Estimated by a model fitted to DFT

At the ML-predicted HSE06 level, the nearest-neighbour pair of substitutional O on the P site and substitutional F on the P site in zinc-blende InP (remark: shallow levels aren't counted) shows a transition level above valence band (+3/+2) of 0.49 eV.
According to ML-estimated HSE06, Se on N's site next to Zn on Ga's site in wurtzite GaN (P63mc) (remark: shallow levels aren't counted) has a thermodynamic charge transition level (+1/0) from the valence band of 0.02 eV.
At the ML-estimated HSE06 level, the nearest-neighbour configuration of substitutional Ca on the Si site and Te on the O sublattice in zircon, ZrSiO4 (remark: shallow levels aren't counted) shows a +2/0 ionization level above the VBM of 1.98 eV.
According to ML-HSE06, lanthanum at a boron site paired with a Ni_i interstitial in bulk hexagonal BN (remark: shallow levels aren't counted) has a -1/-2 level, VBM-referenced of 5.41 eV.
According to ML-estimated HSE06, the Be_Al-Ti_Al complex in α-Al2O3 (R-3c) (remark: shallow levels aren't counted) has a ε(+1/0) above the valence band maximum of 0.69 eV.
At the ML-predicted HSE06 level, Al on Si's site next to interstitial O in β-Si3N4 (remark: shallow levels aren't counted) shows a -1/-3 ionization level above the VBM of 3.07 eV.
According to estimated HSE06, a complex of a sulfur atom occupying an oxygen site and a chlorine atom at an interstitial site in β-Ga2O3 (C2/m) (remark: shallow levels aren't counted) has a transition level above valence band (0/-1) of 3.6 eV.
At the surrogate HSE06 level, a nearest-neighbor pair of a Cu_i interstitial and a Ti_Zr substitution in monoclinic ZrO2 (remark: shallow levels aren't counted) shows a ε(0/-1) − E_V of 4.76 eV.
According to surrogate HSE06, the nearest-neighbour pair of As occupying one O site and a single Ni interstitial in monoclinic HfO2 (P21/c) (remark: shallow levels aren't counted) has a position of the +1/0 level above the VBM of 2.64 eV.
At the ML-estimated HSE06 level, niobium at a tin site next to a beryllium interstitial in rutile SnO2 (remark: shallow levels aren't counted) shows a (+3/+1) level measured from the valence band maximum of 2.74 eV.
At the surrogate HSE06 level, a cobalt interstitial beside silicon at a titanium site in tetragonal SrTiO3 (remark: shallow levels aren't counted) shows a transition level above valence band (+1/0) of 3.35 eV.
At the ML-predicted HSE06 level, a complex of a vacant oxygen site and interstitial nitrogen in α-quartz SiO2 (P3221) (remark: shallow levels aren't counted) shows a 0/-1 level relative to the VBM of 5.5 eV.
According to ML-predicted HSE06, the Ta_Al-Ti_Al pair in wurtzite AlN (remark: shallow levels aren't counted) has a +1/0 level relative to the VBM of 4.15 eV.
At the estimated HSE06 level, N substituting for O in the first coordination shell of Sr substituting for In in bixbyite In2O3 (remark: shallow levels aren't counted) shows a +3/+2 charge-state transition energy above the VBM of 1.26 eV.
At the ML-predicted HSE06 level, copper on the hafnium site paired with an extra, interstitial zirconium atom in Hf0.5Zr0.5O2 in hafnia's polar orthorhombic form, with Hf and Zr in alternate (001) planes (remark: shallow levels aren't counted) shows a ε(+3/+2) referenced to the valence band edge of 0.98 eV.
At the ML-HSE06 level, a nearest-neighbor pair of a Nb_Ga substitution and In substituting for Ga in zinc-blende GaP (remark: shallow levels aren't counted) shows a +2/+1 ionization level above the VBM of 0.6 eV.
At the surrogate HSE06 level, the Ga_Ge-Cr_i complex in rutile GeO2 (remark: shallow levels aren't counted) shows a ε(+2/+1) above the valence band maximum of 1.78 eV.
According to ML-estimated HSE06, the B_C-Be_Si complex in 3C-SiC (remark: shallow levels aren't counted) has a thermodynamic charge transition level (0/-1) from the valence band of 0.56 eV.
At the estimated HSE06 level, a nearest-neighbor pair of a Ni interstitial and Cl on the O site in hexagonal La2O3 (remark: shallow levels aren't counted) shows a transition level above valence band (+1/0) of 4.78 eV.
At the ML-HSE06 level, the Sn_Zn-Li_i pair in zinc-blende ZnSe (remark: shallow levels aren't counted) shows a ε(+1/0) above the valence band maximum of 2.4 eV.
At the ML-predicted HSE06 level, a nearest-neighbor pair of Mg on the Be site and C on the O site in wurtzite BeO (remark: shallow levels aren't counted) shows a transition level for +4/+3 relative to the VBM of 0.96 eV.
According to surrogate HSE06, the B_Mg-Re_Mg pair in rock-salt MgO (remark: shallow levels aren't counted) has a +3/+2 ionization level above the VBM of 3.12 eV.
At the estimated HSE06 level, the Se_Si-Mn_i complex in c-Si (remark: shallow levels aren't counted) shows a transition level above valence band (+1/0) of 1.05 eV.
At the ML-estimated HSE06 level, the S-on-Te substitution directly beside one Cu atom in an interstitial position in zinc-blende ZnTe (remark: shallow levels aren't counted) shows a transition level above valence band (+1/-1) of 1.9 eV.